| Crystal | Space group | Theory | Least unscreened plasma energy over polarisations [eV] |
|---|---|---|---|
| Y2PtZn7 | P-4m2 | ML-DFT (r2SCAN) | 4.45 |
| RhPtCu4 | C2/m | ML-DFT (r2SCAN) | 4.36 |
| ZnGa3Al4 | Pmna | ML-DFT (r2SCAN) | 9.61 |
| Ta3Au2 | I4/mmm | ML-DFT (r2SCAN) | 3.24 |
| Sc6Ru5Ga | Cmmm | ML-DFT (r2SCAN) | 3.76 |
| Rh14InTe | P4/mmm | ML-DFT (r2SCAN) | 3.92 |
| ScLa6Rh2 | C2/m | ML-DFT (r2SCAN) | 2.16 |
| Ti6Zn5In | Immm | ML-DFT (r2SCAN) | 2.81 |
| CrFeRh2 | I4/mmm | ML-DFT (r2SCAN) | 4.76 |
| Si9IrZn2 | P4/mmm | ML-DFT (r2SCAN) | 3.24 |
| Sc5Sb3 | Ibam | ML-DFT (r2SCAN) | 1.76 |
| Zr4AuGe | P4/mcc | ML-DFT (r2SCAN) | 2.50 |
| Ti2ZnGa8Rh | Fm-3m | ML-DFT (r2SCAN) | 3.31 |
| Fe2NiGa | I4/mmm | ML-DFT (r2SCAN) | 6.02 |
| La4GaAg3 | Pmm2 | ML-DFT (r2SCAN) | 1.97 |
| LaZr2NiRh2Au2 | I-42m | ML-DFT (r2SCAN) | 3.21 |
| Ga9Ag9Ge4Au2 | R-3m | ML-DFT (r2SCAN) | 4.43 |
| Y4PNSe2 | P2/m | ML-DFT (r2SCAN) | 2.93 |
| Nb2C | Pnnm | ML-DFT (r2SCAN) | 2.89 |
| NaYAu2Ga4 | Amm2 | ML-DFT (r2SCAN) | 3.69 |
| Y2RhAl | P21/m | ML-DFT (r2SCAN) | 2.45 |
| Ba2Mg3LaGe4 | P-4m2 | ML-DFT (r2SCAN) | 0.33 |
| Zr4PdGe | I422 | ML-DFT (r2SCAN) | 2.42 |
| SbVS2 | P63/mmc | ML-DFT (r2SCAN) | 1.82 |
| LaY4Ru3Rh11 | C2/c | ML-DFT (r2SCAN) | 2.42 |
| Mg3Ga10Sn5 | I4/mmm | ML-DFT (r2SCAN) | 4.92 |
| Cu7Al3 | P-1 | ML-DFT (r2SCAN) | 7.15 |
| La2Pd2Ga3 | C2/m | ML-DFT (r2SCAN) | 3.34 |
| Ca2NbAu2Zn | Ibam | ML-DFT (r2SCAN) | 1.63 |
| Hf28AsP7SeN7 | Pmm2 | ML-DFT (r2SCAN) | 1.55 |
| Nb2Fe5AlB2 | P4/mbm | ML-DFT (r2SCAN) | 1.64 |
| LaCaMg | Pnma | ML-DFT (r2SCAN) | 1.87 |